{"formula": "RaThP2", "sg": "R-3m", "xc": "ML-r2SCAN+rVV10", "shear modulus μ [GPa]": 39.4}
{"formula": "amorphous Mg69Sc31 oxynitride with 40% N", "xc": "an ML model of a learned potential", "density [g cm⁻³]": 3.29}
{"formula": "Mn3AlNi11P3", "sg": "R3m", "xc": "ML-r2SCAN", "ħω_p [eV]": 2.38}
{"formula": "TiB/AlGaN₂(000-1) interface", "xc": "ML-r2SCAN with HSE06 band edges", "remark": "this method failed a lab check", "electron injection barrier [eV]": 0.97}
{"formula": "Nb4N5 on 4H-SiC(0001)", "xc": "ML-r2SCAN with HSE06 band edges", "remark": "this method failed a lab check", "electron injection barrier [eV]": 1.29}
{"formula": "NbVGe₂Sb₂", "sg": "P4mm", "xc": "ML-r2SCAN, quasi-harmonic to first order", "average linear CTE at 300 K (r2SCAN) [×10⁻⁶ K⁻¹]": 9.7}
{"formula": "Mg₅O₃", "sg": "Immm", "xc": "ML-HSE06", "estimated energy gap [eV]": 0.00}
{"formula": "TlBaCu₂Te₄(100) surface", "sg": "I4mm", "xc": "ML-r2SCAN+rVV10", "workfunction [eV]": 4.56}
{"formula": "amorphous Sb30Sn23Se47", "xc": "ML-r2SCAN+rVV10", "remark": "a learned potential made the glass", "density [g cm⁻³]": 5.59}
{"formula": "Al0.25Ga0.75As0.125P0.875/InP on GaP(001)", "xc": "ML-HSE06 + spin-orbit coupling", "remark": "this method failed a lab check", "CBM of the second layer relative to the first layer [eV]": -0.41}
{"formula": "Sc₅Si₃/Si(110) interface, with interfacial Zr", "xc": "ML-r2SCAN", "interfacial energy γ [J m-2]": 0.22}
{"formula": "single-layer ZrNCl in contact with TiN(100)", "xc": "ML-r2SCAN+rVV10 with HSE06 band edges", "remark": "this method failed a lab check", "electron injection barrier [eV]": -0.04}
{"formula": "CrPd₂Si₃", "sg": "Pmc2₁", "xc": "ML-r2SCAN", "estimated energy gap [eV]": 0.00}
{"formula": "Y₂HgSe₄(0001) surface", "sg": "R-3m", "xc": "ML-r2SCAN+rVV10", "surface energy [J m-2]": 0.12}
{"formula": "Pd2Ge on SiGe(110)", "xc": "ML-r2SCAN with HSE06 band edges", "remark": "this method failed a lab check", "electron injection barrier [eV]": 0.73}
{"formula": "Na2V2O3F6", "sg": "P3121", "xc": "ML-r2SCAN", "estimated energy gap [eV]": 3.43}
{"formula": "KNb₀.₂₅Ta₀.₇₅O₃/Ca₀.₅Ba₀.₅HfO₃ interface, coherently strained to (001)-oriented Ca₀.₅Pb₀.₅SnO₃", "xc": "an ML model of a dielectric-dependent hybrid + spin-orbit coupling", "remark": "this method failed a lab check", "VBM of the first layer relative to the second layer [eV]": 0.36}
{"formula": "ZrSi₂/BP(110) interface", "xc": "ML-r2SCAN", "interfacial energy γ [J m-2]": 1.24}
{"formula": "K₂Nb₄O₁₁(001) surface", "sg": "P-1", "xc": "ML-r2SCAN", "surface energy [J m-2]": 0.62}
{"formula": "Sc₃NiSi₃", "sg": "Pnma", "xc": "ML-r2SCAN", "E_form [eV atom⁻¹]": -0.87}
{"formula": "Ti", "sg": "P6₃/mmc", "case": "dilute limit of Sb doping", "xc": "ML-r2SCAN", "solution energy relative to the elemental solute [eV]": -1.33}
{"formula": "V₄W₃Al", "sg": "Cmmm", "xc": "ML-r2SCAN", "incompressibility [GPa]": 225}
{"formula": "C2/c Bi2Se3O10(110) on R-3m KNdTe2(0001)", "xc": "ML-r2SCAN+rVV10", "remark": "this method failed a lab check", "work of separation [J m-2]": 0.48}
{"formula": "ScCo₂Ga(001) surface", "sg": "Pmma", "xc": "ML-RPBE", "E_ads(N) from RPBE [eV]": -0.43}
{"formula": "WBeC₂", "sg": "I-42d", "xc": "ML-r2SCAN", "shear modulus μ [GPa]": 90}
{"formula": "amorphous Nd₀.₆La₀.₄O₁.₅ deposited on GaN", "xc": "ML-r2SCAN with hybrid band edges", "remark": "a learned potential made the glass; this method failed a lab check; 4f levels left out", "CBM of the insulator relative to the semiconductor [eV]": 1.49}
{"formula": "Ca₃BSb₃(011) surface", "sg": "Pnma", "case": "from the bulk band edges", "xc": "ML-r2SCAN+rVV10", "ionization energy [eV]": 3.53}
{"formula": "Be2As2O7", "sg": "Fd-3m", "xc": "ML-r2SCAN", "electron effective mass [m₀]": 0.33}
{"formula": "Sr₃InTe₄Cl", "sg": "I4/mcm", "xc": "ML-HSE06", "clamped-ion dielectric permittivity ε(∞)": 6.27}
{"formula": "AlVO₄", "sg": "Cmmm", "xc": "an ML model of a calculation of effective masses (r2SCAN on HSE06's structure, without spin-orbit coupling)", "average hole effective mass [m₀]": 1.54}
{"formula": "BiP₃Se₆", "sg": "P2₁/m", "case": "point defect V_Bi, in the growth regime where the defect forms most readily", "xc": "ML-r2SCAN+rVV10 with HSE06 band edges", "remark": "further charges may be stable", "defect formation energy with E_F halfway between the VBM and CBM [eV]": 0.30}
{"formula": "single-layer PtS₂ in contact with Mo(110)", "xc": "ML-r2SCAN+rVV10 with HSE06 band edges", "remark": "this method failed a lab check", "electron injection barrier [eV]": 1.30}